Approximate values: calculated results with some random noise added.

Within approximate r2SCAN meta-GGA, the peak energy of the highest guest-atom jump for migration of the Co_Ti–V_Ti pair in hcp Ti (P6₃/mmc) (remark: The search reached its limit of time before it had tried every likely hop, so a lower path is likelier than usual) comes to about 1.19 eV.
Next is B migration by the interstitial mechanism in C (Fd-3m, diamond-cubic, charge +1), where approximate r2SCAN meta-GGA puts the 3D migration barrier at about 0.96 eV.
Checked the approximate r2SCAN meta-GGA lowest site segregation energy ΔE_seg for As in Ru at 550 K and got about -1.2 eV.
Turning to Ti at the Al position next to Ga at the Al position (TiAl–GaAl) in corundum (Al₂O₃), the approximate HSE06 hybrid DFT binding energy of the complex (> 0 is attractive) for neutral defects amounts to about 0.27 eV.
Method: approximate r2SCAN meta-GGA; property: (-/2-) CTL above the VBM; structure: a F interstitial defect next to Mg at the Ga position (Fᵢ–Mg_Ga) in GaN (remark: Mg_Ga–F_i can rearrange into a lower defect); value: about 1.2 eV.
In the approximate r2SCAN meta-GGA description of interfacial N-site Sb in the AlN/GaN(0001) heterostructure (areal density 2.85 × 10¹⁴ cm⁻²), the energy change on moving the impurity from the interior of GaN to the interior of AlN is 2.2 eV.
Note on B for Si in plane 1 (site 2, with 1 Zr and 3 Si as neighbours) at a contact of amorphous Zr0.50Si0.50 on Si, sample 3: impurity segregation energy from the bulk with approximate HSE06 + spin-orbit coupling is -0.64 eV.
The approximate r2SCAN+rVV10 data give the work of separation for the Ag₂BaSnS₄(001)/InSb(110) interface as 0.2 J m⁻².
[approximate HSE06 + spin-orbit coupling] The conduction band step from Hg₀.₃₁₂₅Mg₀.₆₈₇₅S to Cd₀.₁₂₅Mg₀.₈₇₅S for Hg0.3125Mg0.6875S/Cd0.125Mg0.875S on GaAs(001) is 1.1 eV.
